At the ML-r²SCAN level, Tb2Mg2Ru (I4/mmm) shows a density of states at the Fermi energy of 0.454 per eV per atom.
According to ML-r²SCAN, CeLiSTe (#129) has an electron effective mass in the ab plane of 5.6 m0.
According to ML-r²SCAN, Rh<sub>5</sub>Bi<sub>6</sub>Te (#71) has a volume of 22.7 Å3/atom.
At the ML-r²SCAN level, RuNb<sub>4</sub>Ge (#124) shows a resistivity × MFP along the best axis of 14.1 ×10⁻¹⁶ Ω m².
According to ML-r²SCAN, SnZnGe (#198) has a position of the reflectivity dip of 505 nm.
According to ML-r²SCAN, Co<sub>6</sub>H (#162) has a saturation magnetization of 1.756 T.
According to ML-r2SCAN+rVV10 and r2SCAN, MgGa2Te4 (I-4) has a maximum longitudinal piezoelectric stress coefficient of 0.09 C/m2.
According to ML-r²SCAN, VHf2 (I4/mmm) has an ε<sub>1</sub> at 633 nm of 1.8.